* BiYAsP [I2_12_12_1]: ML-DFT (r2SCAN) incompressibility 68 GPa
* amorphous Fe73Si21B6: ML-DFT (r2SCAN) (remark: a learned potential made the glass; the modulus is about 15% above a fully relaxed glass's) Young's modulus E 161 GPa
* Ag3Sn(100) with an YOF(0001) overlayer, fit 3: ML-r2SCAN+rVV10 (remark: this method failed a lab check) work per unit area to separate the interface into two free surfaces 0.4 J m⁻²
* CrHfSbO6 [P4_2nm], neutral oxygen vacancy (V_O), O-rich chemical potentials: ML-hybrid DFT (HSE06) ΔEf 4.3 eV